Rough figures, taken from calculations and perturbed at random.

The approximate r2SCAN+rVV10 with HSE06 band edges Ec(top layer) - Ec(bottom layer) for PtTeS on WS2 is about -1.6 eV.
If you need the segregation energy with respect to a bulk site for In for Si in plane 3 (site 1, with 4 Si as neighbours) at a contact of amorphous Ti0.33Si0.67 on Si, sample 2, approximate r2SCAN (VASP, relaxed) gives -0.49 eV.
With the approximate r2SCAN+rVV10 with HSE06 band edges functional, the Ev(bottom layer) - Ev(top layer) for monolayer PbFI stacked on monolayer WTe2 (remark: this method failed a lab check: barrier for holes) works out to about 1.7 eV.
The short answer is that the approximate r²SCAN grain boundary segregation energy per defect for a (21-30) grain boundary in Ru, second form, with C in hole 1 is -1.39 eV.
Approximate r2SCAN+rVV10 with HSE06 band edges Ec(top layer) - Ec(bottom layer) for monolayer PdS2 stacked on monolayer MoSe2: about -0.44 eV.
Modelling an indium–oxygen divacancy (V_In–V_O) in bixbyite In2O3 with approximate HSE, one finds that the E_bind for neutral defects (> 0 is attractive) is 3.56 eV.
Based on approximate r2SCAN+rVV10 with HSE06 band edges, the Ec(film) - Ec(substrate) for Fd-3m Ge(111) on P-31m CaSb2O6(10-11) is estimated at about -0.33 eV.
The table lists the approximate r²SCAN dopant energy at the interface relative to that in bulk Al0.25Ga0.75As for B in place of Al or Ga at the interface of Al0.25Ga0.75As on GaAs(001) (1.56×10¹⁴ per cm²) as about 0.04 eV.
Question: For the carbon-zirconium pair (C_O–Zr_Al) in α-Al2O3 (R-3c, rhombohedral) (remark: C_O–Zr_Al(+5) may not be converged; C_O–Zr_Al(+4) may not be converged; the host may rearrange around C_O–Zr_Al(+4); the host may rearrange around C_O–Zr_Al(+5)), what is the ε(+5/+4) − Ev in approximate r²SCAN? Answer: about 0.55 eV.
The Ev(bottom layer) - Ev(top layer) obtained with approximate r2SCAN+rVV10 with HSE06 band edges for monolayer PtS2 stacked on monolayer PtSe2 (remark: this method failed a lab check: barrier for holes) is about 0.80 eV.
Approximate r²SCAN ε(+3/+1) − Ev for the bismuth-tellurium pair (Bi_Si–Te_Si) in Si-I: about -0.10 eV.
If approximate r²SCAN is used for Pt migration by the vacancy mechanism in Cu (Fm-3m, fcc, on Cu's site, paired with a vacancy of Cu), the resulting diffusion activation energy is 1.93 eV.
If approximate r2SCAN+rVV10 with HSE06 band edges is used for the SiO2(001) [I-42d]/CsH(100) [Fm-3m] interface, the resulting Ec(film) - Ec(substrate) is about 0.07 eV.
Within approximate r2SCAN+rVV10 with HSE06 band edges, the Ev(film) - Ev(substrate) for the InPO4(011) [Cmcm]/PbTe(100) [Fm-3m] interface comes to about -3.09 eV.
Using approximate r2SCAN (VASP, relaxed), we find that the segregation energy with respect to a bulk site for the As-for-Si substitution at plane 5, site 1 (4-fold coordinated by Si) in a-Ti0.50Si0.50-on-Si contact sample 23 is -0.21 eV.
In approximate HSE, the E_bind for (Sb_Ge–Sb_Ge)•• formed from Sb_Ge• + Sb_Ge• (> 0 is attractive) associated with the antimony-antimony pair (Sb_Ge–Sb_Ge) in rutile GeO2 (P42/mnm, tetragonal) is about -0.30 eV.
Here the ΔE for solute transfer (bulk InP → bulk In0.5Ga0.5As) for a substitutional Mn impurity (Ga or In site) at the In0.5Ga0.5As/InP(001) interface (1.43×10¹⁴/cm²) is given by approximate HSE as -0.19 eV.
The table lists the approximate r2SCAN+rVV10 with HSE06 band edges Ev(bottom layer) - Ev(top layer) for BiOCl on Mg(OH)2 (remark: unreliable, as it has next to no gap; this method failed a lab check: barrier for holes) as 2.1 eV.
